Bi₃InSn₂Se₈ (space group #12), Ni substituting for Bi by ML-HSE06 (remark: further charges may be stable) → charge-state transition level (0/1+) referenced to the VBM 0.01 eV
ordered Hg₀.₅Cd₀.₅Te₀.₅Se₀.₅ (space group #160), In substituting for Cd by ML-r²SCAN+rVV10 with HSE06 band edges (remark: further charges may be stable) → charge-state transition level (0/1+) referenced to the VBM 0.36 eV
HfTa₂O₇ (space group #62), F substituting for O by ML-HSE06 (remark: further charges may be stable) → charge-state transition level (0/1+) referenced to the VBM 4.38 eV
cesium molybdate (Cs₂MoO₄) (space group #61), Sn substituting for Mo by ML-r²SCAN with HSE06 band edges (remark: further charges may be stable) → charge-state transition level (0/1+) referenced to the VBM 1.94 eV
barium orthothiophosphate (Ba₃P₂S₈) (space group #164), native S interstitial by ML-r²SCAN+rVV10 with HSE06 band edges (remark: further charges may be stable) → charge-state transition level (0/1+) referenced to the VBM 0.55 eV
La3MoO6 (space group I-42m), Zr on O's site by ML-r²SCAN with HSE06 band edges (remark: further charges may be stable) → charge-state transition level (0/1+) referenced to the VBM 1.49 eV
Sr2AlSiP (space group P21/m), Al vacancy by ML-HSE06 (remark: further charges may be stable) → charge-state transition level (0/1+) referenced to the VBM 0.62 eV
KGe₂N₃ (space group #36), N on the Ge site by ML-r²SCAN with HSE06 band edges (remark: further charges may be stable) → charge-state transition level (0/1+) referenced to the VBM 1.37 eV
SrV2O6 (space group P42/mnm), Mo on V's site by ML-r²SCAN with HSE06 band edges (remark: further charges may be stable) → charge-state transition level (0/1+) referenced to the VBM 1.96 eV
Pb₂(BO₃)Br (space group #150), N substituting for O by ML-r²SCAN with HSE06 band edges (remark: further charges may be stable) → charge-state transition level (0/1+) referenced to the VBM 0.49 eV
scandium(III) selenide (Sc₂Se₃) (space group #70), Ni substituting for Sc by ML-r²SCAN with HSE06 band edges (remark: further charges may be stable) → charge-state transition level (0/1+) referenced to the VBM 0.16 eV
cuprite cuprous oxide, Mg substituting for Cu by ML-r²SCAN (remark: further charges may be stable) → charge-state transition level (0/1+) referenced to the VBM 1.63 eV